bilayer NaF(H₂O)₂
functional: ML-r2SCAN+rVV10
remark: this method failed a lab check
work of adhesion: 0.551 J m-2

Zr₇RuSe₁₆ (No. 1)
functional: ML-r2SCAN+rVV10
K0: 34.6 GPa

1L h-BN/titanium(0001)
functional: ML-r2SCAN+rVV10 with HSE06 band edges
remark: this method failed a lab check
electron barrier height: 1.91 eV

Se₃Tc₃Os₈Sn₂(1 1 1) slab (No. 221)
functional: ML-r2SCAN+rVV10
vacuum work function: 4.78 eV

Ga₄GeS₇ (No. 7), vacancy on the germanium sublattice, in the growth that favours it most
functional: ML-r2SCAN with HSE06 band edges
remark: further charges may be stable
defect formation energy E^f for a mid-gap Fermi level: 0.83 eV

ZnFeBe₄N₂ (No. 187)
functional: ML-DFT (r2SCAN)
plasma frequency ωp: 3.01 eV

CuErBaS₃ (No. 63), neutral vacancy on the copper sublattice, Cu-rich
functional: ML-DFT (r2SCAN)
ΔEf: 1.00 eV

CuSc₂Ge₂ (No. 12)
functional: ML-DFT (r2SCAN)
plasma frequency ωp: 2.69 eV

BiPd₆V (No. 123)
functional: ML-DFT (r2SCAN)
rigidity modulus: 53 GPa

Pd₃Co₄LaBaO₁₆ (No. 8)
functional: ML-r2SCAN+U
K0: 120 GPa

ZrSc₂O₅ (No. 62)
functional: ML-G0W0 with spin-orbit coupling
estimated band gap: 4.86 eV

wurtzite-stannite Cu₂HgSiS₄(110)/hexagonal silicon nitride (112̄0)
functional: ML-r2SCAN+rVV10 with HSE06 band edges
hole barrier from Cu₂HgSiS₄ into Si₃N₄: 1.36 eV

SbB7O12 (P1)
functional: ML-DFT (r2SCAN)
CBM effective mass: 2.07 m0

BaNi (Pm-3m), (110) surface
functional: ML-DFT (PBEsol)
vacuum work function: 2.25 eV

Sn₅InLuCa₂Sr₃O₁₈ (No. 11)
functional: ML-hybrid DFT (HSE06)
E_f: -2.31 eV atom⁻¹

trigonal strontium metaantimonate (112̄0)/orthorhombic silver metagermanate (001)
functional: ML-r2SCAN+rVV10 with HSE06 band edges
hole barrier from SrSb₂O₆ into Ag₂GeO₃: -2.06 eV